ML estimates for possibly hypothetical materials (not first-principles results).

With ML-HSE06+D3, we obtain for BaSiBO4F (space group P21/c) an estimated band gap of 7.63 eV.

With ML-r²SCAN+rVV10 with HSE06 band edges, we obtain for the YPt₂(100)/Pr₂O₂Te(102) contact (remark: this method failed a lab check; 4f levels left out) an electron barrier of 1.05 eV.